Surrogate-model predictions for real and hypothetical materials (not first-principles results)

Y3Nb6Si2C2O20 (I4mm); ML-r2SCAN; mean longitudinal polar phonon 66.1 meV
Rb3TaF8 (P6_3mc, hexagonal); ML-r2SCAN; mean longitudinal polar phonon 31.5 meV
MoSeO (P6_3mc, hexagonal); ML-r2SCAN+rVV10 and r2SCAN; mean longitudinal polar phonon 51.2 meV
YRhN2 (R-3m); ML-r2SCAN+rVV10 and r2SCAN; mean longitudinal polar phonon 59.7 meV
C14H10O5 (P-1, triclinic); ML-r2SCAN; mean longitudinal polar phonon 53.8 meV
BaCu3GeSbO7 (P1); ML-r2SCAN; mean longitudinal polar phonon 35.7 meV
Sr4CoTaO8 (Cmmm, orthorhombic); ML-r2SCAN+U; mean longitudinal polar phonon 62.5 meV
Li5NBr2 (R-3m, rhombohedral); ML-r2SCAN; mean longitudinal polar phonon 43.4 meV
Ca4PAsO (I4mm, tetragonal); ML-r2SCAN; mean longitudinal polar phonon 33.9 meV
Mg2TeO (R3m); ML-r2SCAN+rVV10 and r2SCAN; mean longitudinal polar phonon 49.1 meV
Ca2Hf7O16 (R-3); ML-r2SCAN+rVV10 and r2SCAN; mean longitudinal polar phonon 75.8 meV
Sr2OSe (P4/nmm); ML-r2SCAN+rVV10 and r2SCAN; mean longitudinal polar phonon 33.4 meV
ordered Ba0.5Sr1.5Ge (Pmc2_1, orthorhombic); ML-r2SCAN; mean longitudinal polar phonon 16.2 meV
ordered Mg0.5Cd0.5Se (Pmc2_1, orthorhombic); ML-r2SCAN+rVV10 and r2SCAN; mean longitudinal polar phonon 30.6 meV
Mg2SiS4 (I-42m); ML-r2SCAN; mean longitudinal polar phonon 48.3 meV
Ga2Te2S (Cmcm, orthorhombic); ML-r2SCAN; mean longitudinal polar phonon 26.2 meV
Ag2Al2TeSe3 (C2, monoclinic); ML-r2SCAN+rVV10 and r2SCAN; mean longitudinal polar phonon 31.6 meV
La2HfRuO6 (P2_1/c, monoclinic); ML-r2SCAN; mean longitudinal polar phonon 56.1 meV
Cs6ZnF8 (R-3, rhombohedral); ML-r2SCAN; mean longitudinal polar phonon 30.7 meV
Er6BiBS6O6 (P-1, triclinic); ML-r2SCAN; mean longitudinal polar phonon 38.4 meV
Cd(H2PO2)2 (C2/c); ML-r2SCAN; mean longitudinal polar phonon 39.7 meV
wurtzite-derived Mg2PN3; ML-r2SCAN; mean longitudinal polar phonon 93.4 meV
MnCr2Se4 (Fd-3m, cubic); ML-r2SCAN; mean longitudinal polar phonon 29.8 meV
BaSr2LuTa3O12 (P-1, triclinic); ML-r2SCAN; mean longitudinal polar phonon 67.1 meV